These calculated values have been blurred a little, so none is exact

monoclinic HfO2 (P21/c), Al on Hf's site next to interstitial Cu; approximate hybrid DFT (HSE06); binding energy (positive if they attract) (Al_Hf(-1) + Cu_i(-1) → Al_Hf–Cu_i(-2)): 0.32 eV